A fitted model's guesses for real and hypothetical materials (not simulated directly)

51.5HfO2-17Y2O3-31.6SiO2 glass (mol%) / ML-r2SCAN+rVV10 (remark: a learned potential made the glass) / formation energy: -3.57 eV atom⁻¹
Y5SiTe5 (C2/m), (001) surface / ML-DFT-r2SCAN / E_vac − EF: 4.19 eV
Y7Mg2Al9Ru3 (Cmmm, no. 65), neutral yttrium-site vacancy, in the yttrium-rich limit / ML-DFT-r2SCAN / ΔEf: 2.71 eV
Ba(PF6)Cl (P42/mnm, no. 136) / ML-r2SCAN+rVV10 / mh: 6.1 m0
BeCdSi2As4 (I-42m, no. 121), arsenic-site vacancy, under the most favorable growth conditions for the defect / ML-r2SCAN with HSE06 band edges (remark: further charges may be stable) / formation energy ΔEf with the Fermi level at the center of the bandgap: 2.03 eV
MnPSe4(001) (C2/m, no. 12) / ML-DFT-r2SCAN / E_vac − EF: 5.48 eV
MnInO3 (P-1), (112) surface, from the bulk band edges / ML-r2SCAN+U+rVV10 / E_vac − E_VBM: 6.17 eV
F-43m GaAs(111)A on I4/m CsAgO(101), fit 3 / ML-r2SCAN+rVV10 with HSE06 band edges / band offset VBM(GaAs) − VBM(CsAgO): 1.68 eV
La2CuSn2 (C2/m), (111) surface / ML-DFT-r2SCAN / E_vac − EF: 3.15 eV
YIrGa2 (P21/c, no. 14), migration of the yttrium interstitial, path: the easiest / ML-HSE06 on a learned potential's paths / diffusion barrier: 0.83 eV
bcc wolfram, dilute Rh solute / ML-DFT-r2SCAN / dissolution energy from the elemental solute: 0.97 eV
HgGeTeS (P-421m, no. 113), antisite tellurium on the mercury sublattice / ML-r2SCAN+rVV10 with HSE06 band edges (remark: further charges may be stable) / (0/-1) charge transition level above the VBM: 0.58 eV
amorphous Hf0.6Ba0.4O1.6 on 4H-SiC / ML-r2SCAN with hybrid band edges (remark: a learned potential made the glass; this method failed a lab check) / conduction band offset (Hf0.6Ba0.4O1.6 relative to 4H-SiC): 0.47 eV
Cu2BeGeS4(001) (I-42m, no. 121), from the bulk band edges / ML-DFT-r2SCAN / E_vac − E_VBM: 4.50 eV
amorphous Bi72Co28 oxide / ML-DFT-r2SCAN (remark: a learned potential made the glass) / zero-frequency dielectric constant: 23.2
Ag6WSiSe8 (F-43m) / ML-r2SCAN+rVV10 / incompressibility: 33.6 GPa
CaMgAl12Ga4 (I4mm, no. 107) / ML-DFT-r2SCAN / estimated band gap: 0.00 eV
CrNbTe5 (P21/m, no. 11) / ML-r2SCAN+rVV10 / shear modulus: 19.5 GPa
GeSi2Te5 (P-1, no. 2) / ML-DFT-r2SCAN / optical permittivity ε_opt: 9.4
6H-SiC(000-1) with a HfPt3 overlayer / ML-DFT-r2SCAN / specific interface energy γi: 1.41 J m-2
BaZrGe3O9 (P-6c2, no. 188), actinium at an interstitial site, under the most favorable growth conditions for the defect / ML-r2SCAN with HSE06 band edges (remark: further charges may be stable) / formation energy ΔEf with the Fermi level at the center of the bandgap: 0.34 eV
amorphous SiO2/HfO2 with an oxide layer of 75% V and 25% Li / ML-DFT-r2SCAN (remark: a learned potential made the glass; this method failed a lab check; the HfO2 is largely crystalline) / ΔVT: -0.522 V
NaCrSnO4 (Pmc21), (010) surface / ML-DFT-r2SCAN / E_vac − E_VBM: 4.82 eV
SrHf2Au2 (I4/mmm, no. 139) / ML-DFT-r2SCAN / mean linear CTE at room temperature: 10.3 ppm/°C